Estimates, from a fitted model

The ML-estimated enthalpy of formation of Au7Eu13 is usually quoted as -0.72 eV/atom.

Li3LuSi2O7 is described by an ML-estimated elastic constant C13 of 57 GPa.

K3Li3In2N6O15 (RT): ML-estimated dielectric constant = 5.0

The ML-estimated formation energy of KAlCr2O8 is generally given as -2.13 eV per atom.